Surrogate-model predictions for known or invented materials (not calculations)

We ran ML-r²SCAN on melt-quenched amorphous Ge$_{80}$N$_{20}$ (at.%, 2.289 g/cm3) (remark: a learned potential made the glass) and found that its static dielectric constant is 21.3.

When melt-quenched amorphous Ag$_{45}$Ga$_{3}$Te$_{52}$ (at.%) is calculated with ML-r²SCAN (remark: a learned potential made the glass), the static dielectric constant is 25.5.